These calculated values have been blurred a little, so none is exact

1. ordered crystalline IGZO, diffusion of interstitial boron, charge state +3: approximate r²SCAN barrier to migration in the [0 1 0] direction 1.28 eV